C$_6$H$_{10}$ [P$\bar{1}$] was studied in ML-r2SCAN+rVV10, where its formation energy equals -0.09 eV/atom.

AgLaCaF$_6$ [P3] was studied in ML-PBE0, where its formation energy equals -3.56 eV/atom.

Rh$_3$YO$_6$ [Cmcm] was studied in ML-r2SCAN, where its formation energy equals -1.63 eV/atom.

HgCa2ZnO4 [P1] was studied in ML-r2SCAN, where its formation energy equals -2.08 eV/atom.

Within ML-r2SCAN, CuSrGe$_3$ [Cmmm] is found to have a formation energy of -0.33 eV/atom.

Within ML-r2SCAN+rVV10, Sr2Li3YSb4S11 [C2/m] is found to have a formation energy of -1.25 eV/atom.

Sn$_4$Sc$_8$Cs$_3$O$_8$N$_8$ [Cm] was studied in ML-r2SCAN+rVV10, where its formation energy equals -2.13 eV/atom.

HgDyCsTe$_3$ [Cmcm] was studied in ML-HSE06+D3, where its formation energy equals -1.18 eV/atom.

Within ML-PBEsol, Ti$_3$Mo$_2$B$_4$Ni$_4$ [C2/m] is found to have a formation energy of -0.65 eV/atom.

Within ML-r2SCAN+rVV10, W$_3$YLiO$_8$ [P3m1] is found to have a formation energy of -2.51 eV/atom.

C2H2CdIN3S [Pbcn] was studied in ML-r2SCAN+rVV10, where its formation energy equals -0.11 eV/atom.

NbSc$_2$Mg$_2$N$_5$ [Pmn2$_1$] was studied in ML-r2SCAN, where its formation energy equals -1.55 eV/atom.

Within ML-r2SCAN+rVV10, Ca3I4Cl2 [P1] is found to have a formation energy of -2.15 eV/atom.

Within ML-r2SCAN, SnZn$_2$Ag$_4$ [P4/mbm] is found to have a formation energy of 0.06 eV/atom.

ThAl2Bi5Pt2Rh3 [P3m1] was studied in ML-r2SCAN, where its formation energy equals -0.55 eV/atom.

GaCuPd$_4$P [P4/mmm] was studied in ML-r2SCAN, where its formation energy equals -0.49 eV/atom.

Within ML-r2SCAN+rVV10, B$_4$O$_5$S [P1] is found to have a formation energy of -2.18 eV/atom.

Within ML-r2SCAN, Cu$_5$Pt$_4$Ni$_4$ [I4/m] is found to have a formation energy of -0.07 eV/atom.

Within ML-r2SCAN+rVV10, PdRb$_6$Cs$_2$ [P$\bar{3}$m1] is found to have a formation energy of 0.00 eV/atom.

Within ML-r2SCAN, Fe$_3$Mo$_2$Zr [P4/mmm] is found to have a formation energy of 0.14 eV/atom.

Within ML-r2SCAN, ordered YAu$_2$In$_{0.5}$Ga$_{1.5}$ [I422] is found to have a formation energy of -0.62 eV/atom.

Within ML-HSE06+D3, NpSeCl [P$\bar{3}$m1] is found to have a formation energy of -2.06 eV/atom.

Within ML-r2SCAN, Y5AgZn2 [I4/mcm] is found to have a formation energy of -0.26 eV/atom.

Sn$_{13}$Cu$_4$Ca$_3$ [Pm$\bar{3}$n] was studied in ML-r2SCAN, where its formation energy equals -0.15 eV/atom.

Within ML-r2SCAN+rVV10, SmRb$_3$Cl$_6$ [C2/m] is found to have a formation energy of -2.49 eV/atom.

Within ML-r2SCAN+rVV10, SnCd$_2$Ba$_4$Ge$_2$S$_{12}$ [Ama2] is found to have a formation energy of -1.37 eV/atom.

Within ML-r2SCAN, Cu$_2$MgCe$_2$ [P4/mbm] is found to have a formation energy of -0.11 eV/atom.

Within ML-r2SCAN+rVV10, BaAg2BiAs [P4/nmm] is found to have a formation energy of -0.53 eV/atom.

Within ML-r2SCAN, Zr$_{24}$P$_2$C$_3$ [Pnnm] is found to have a formation energy of -0.42 eV/atom.

PtCu$_2$S$_4$ [P4$_1$32] was studied in ML-r2SCAN, where its formation energy equals -0.30 eV/atom.

Within ML-r2SCAN, Fe7SnPt6Au [Ibam] is found to have a formation energy of -0.23 eV/atom.

FeTi$_{63}$ [Fmm2] was studied in ML-PBEsol, where its formation energy equals 0.03 eV/atom.